These calculated values have been blurred a little, so none is exact.

At the approximate r2SCAN+rVV10 with HSE06 band edges level, the valence band step from the top layer to the bottom layer for HfSe3 on phosphorene (remark: this method failed a lab check: barrier for holes) is 0.7 eV.
Q: What is the approximate HSE06 metastable (3-/4-) transition level above the valence band for a complex of substitutional phosphorus on the silicon site and the hydrogen interstitial (P_Si–H_i) in disilicon dinitride oxide (Cmc21, no. 36) (remark: some electrons of P_Si–H_i(-4) may be the host's own; P_Si–H_i(-4) may not be converged; the host may rearrange around P_Si–H_i(-4))? A: about 5.87 eV.
Checked the approximate HSE06 (3+/2+) triple donor level above the valence band for a complex of a silicon antisite on the hafnium site and a silicon antisite on the hafnium site (Si_Hf–Si_Hf) in zircon-type hafnium orthosilicate and got about 0.13 eV.
The approximate HSE06 functional places the (1-/2-) double acceptor level below the conduction band for Ca on Al's site next to a vacancy of O in alpha-Al2O3 (R-3c) (remark: at or just beyond a band edge in HSE06) at about 0.43 eV.
Checked the approximate r2SCAN (VASP, on a learned potential's structure, coarse mesh) grain boundary segregation energy per defect for a Σ27(552) CSL boundary in molybdenum with S substituted for the tightly packed Mo atom and got -2.85 eV.
